Task: estimate the ML-RPBE result for the (20-1) surface of LaGa2Al3 (space group C2/m).
Answer: chlorine adsorption energy calculated with the RPBE functional -1.5 eV

Q: What does ML-r2SCAN meta-GGA give for MnNaO4 (space group P21/c)?
A: The bulk modulus K is 24 GPa.

Task: estimate the ML-r2SCAN+rVV10 result for Ba3Au8Bi3 (space group C2/m).
Answer: predicted Eg 0.0 eV

Task: estimate the ML-r2SCAN+rVV10 result for bilayer As2SO6 (remark: this method failed a lab check).
Answer: interfacial work of separation 0.31 J/m^2

Task: estimate the ML model of a dielectric-dependent hybrid + spin-orbit coupling result for LaSc0.25Al0.75O3/Ba0.5Sr0.5Hf0.25Ti0.75O3 on SrTiO3(001) (remark: this method failed a lab check).
Answer: VBM of the first layer relative to the second layer -0.1 eV

Task: estimate the ML-r2SCAN meta-GGA result for Sr-celsian (SrAl2Si2O8) (space group C2/c) (remark: without LO-TO splitting).
Answer: top zone-centre optical mode 1132 cm^-1

Q: What does ML-r2SCAN meta-GGA give for a dilute Si solute in Ru (space group P63/mmc)?
A: The heat of solution with respect to the pure elemental solute is -0.5 eV.

Q: What does ML-TASK give for Zn4Ga6O13 (space group I-43m)?
A: The predicted Eg is 3.6 eV.

Q: What does ML-r2SCAN meta-GGA give for Nb6PdMn (space group Pm-3)?
A: The predicted Eg is 0.0 eV.

Task: estimate the ML-r2SCAN meta-GGA result for YbLu2AlTe6 (space group Cmcm).
Answer: G 15 GPa

Task: estimate the ML-r2SCAN+U result for Mo2TcO8 (space group C2/m) (remark: without LO-TO splitting).
Answer: top zone-centre optical mode 974 cm^-1

Task: estimate the ML-r2SCAN meta-GGA result for a (10-11)-oriented surface of Li7Ga14Ge8Mo9 (space group R-3m).
Answer: E_surf 1.2 J/m^2

Task: estimate the ML-r2SCAN meta-GGA result for HfRh3 on AlGaN2(000-1).
Answer: interface energy E_int 1.6 J/m^2

Task: estimate the ML-r2SCAN meta-GGA result for Sc2UO6 (space group C2/m).
Answer: effective hole mass 1.9 m_0

Task: estimate the ML-HSE06 hybrid DFT result for glassy (Y2O3)0.345(Al2O3)0.267(SiO2)0.276(Sc2O3)0.112 (remark: a learned potential made the glass).
Answer: predicted band gap (tail states included) 5.4 eV

Task: estimate the ML-r2SCAN+U result for Mn3CdCuHgF12 (space group P21/c).
Answer: electron band mass 4 m_0

Task: estimate the ML-r2SCAN+U result for Ba2IrO4 (space group Cmmm).
Answer: bulk modulus K 90 GPa

Task: estimate the ML-r2SCAN+rVV10 result for a (010)-oriented surface of KMo6S12 (space group Fmmm).
Answer: E_surf 0.2 J/m^2

Q: What does ML-r2SCAN meta-GGA give for V3Ru5 (space group Pbam)?
A: The ΔHf is -0.3 eV per atom.

Task: estimate the ML-r2SCAN+rVV10 result for glassy (Al2O3)0.537(SiO2)0.347(Y2O3)0.066(B2O3)0.05 (remark: a learned potential made the glass).
Answer: modulus of elasticity 119 GPa

Q: What does ML-r2SCAN meta-GGA give for B3RhS6 (space group P21)?
A: The G is 30 GPa.

Q: What does ML-DFT (PBEsol) give for a (100)-oriented surface of ThSi12 (space group I4/mmm)?
A: The E_surf is 1.1 J/m^2.

Task: estimate the ML-HSE06 hybrid DFT result for Y3MnI3 (space group P21/m).
Answer: predicted Eg 0.0 eV

Q: What does ML-r2SCAN+rVV10 give for Zn4Te3Se (space group P-4m2)?
A: The G is 26 GPa.

Task: estimate the ML-r2SCAN meta-GGA result for S/Sn site exchange in S3Sn2 (space group Pnma) (charge: 0).
Answer: formation energy of a close antisite pair 3.0 eV

Q: What does ML-r2SCAN meta-GGA give for La16GeBi10Te3Se (space group P-4m2)?
A: The Drude plasma frequency is 2.7 eV.

Q: What does ML-r2SCAN meta-GGA give for glassy (ZrO2)0.851(Nb2O5)0.149 (remark: a learned potential made the glass)?
A: The static dielectric constant is 24.

Task: estimate the ML-HSE06 hybrid DFT result for the H interstitial in CePaN2Te (space group I4mm) (remark: further charges may be stable).
Answer: donor level (0/+1) above Ev 1.1 eV

Task: estimate the ML-r2SCAN meta-GGA result for NbPt on amorphous ZrO2 (remark: a learned potential made the glass).
Answer: work of separation W_sep without relaxation 3.1 J/m^2

Task: estimate the ML-r2SCAN with HSE06's shift result for amorphous Al80La13Zr7 oxynitride with 38% N (remark: a learned potential made the glass; this method failed a lab check).
Answer: predicted Tauc gap energy ET 4.3 eV

Task: estimate the ML-r2SCAN meta-GGA result for RhHf2S4 (space group Cm) (remark: without LO-TO splitting).
Answer: top zone-centre optical mode 375 cm^-1

Q: What does an ML model of a dielectric-dependent hybrid + spin-orbit coupling give for SrTiO3/AgNb0.75Ta0.25O3 on Ba0.5Pb0.5Hf0.75Ge0.25O3(001) (remark: this method failed a lab check)?
A: The VBM of the first layer relative to the second layer is -0.3 eV.